| Formula | Space group | System | Functional | Remark | Result |
|---|---|---|---|---|---|
| CuInSiSe₄(110) slab | #82 | - | ML-r2SCAN+rVV10 | - | specific surface energy 0.66 J/m^2 |
| AgBr₂ | #2 | - | ML-r2SCAN+rVV10 | - | hole effective mass 1.54 m₀ |
| V₃Tl₂B₄(0001) slab | #160 | - | ML-r2SCAN | - | specific surface energy 0.28 J/m^2 |
| SrAgP₃O₉ | #19 | hydrogen interstitial (Hᵢ), under the most favorable growth conditions for the defect | ML-r2SCAN with HSE06 band edges | further charges may be stable | formation energy with the Fermi level at midgap 1.71 eV |
| LiYUSe₄(031) slab | #74 | from the bulk band edges | ML-HSE06 | - | valence band maximum below the vacuum level 5.93 eV |
| Mg2InSn4Sb4Rh3O26 | P-1 | - | ML-HSE06 | - | predicted E_gap 2.44 eV |
| Ta₂O₅ (110)–Ta (110) interface | - | - | ML-r2SCAN+rVV10 | this method failed a lab check | ideal work of separation (W_sep) 2.05 J/m^2 |
| ZrSiO₄ (101)–Cu₃Au (111) interface | - | - | ML-r2SCAN+rVV10 with HSE06 band edges | - | n-SBH 3.22 eV |
| Cs₃Rb₂AuBi₂ | #33 | - | ML-r2SCAN+rVV10 | - | incompressibility 13.1 GPa |
| Al₄TiO₈ | #12 | nitrogen on the oxygen site (N_O), under the most favorable growth conditions for the defect | ML-r2SCAN with HSE06 band edges | further charges may be stable | formation energy with the Fermi level at midgap 2.45 eV |
| Zr2HgSiTe4 | I-42m | (102) surface | ML-r2SCAN | - | specific surface energy 0.28 J/m^2 |
| Hf₃Cr₆Si₃Mo₃C | #227 | - | ML-r2SCAN | - | Drude plasma energy ħΩ_p 1.68 eV |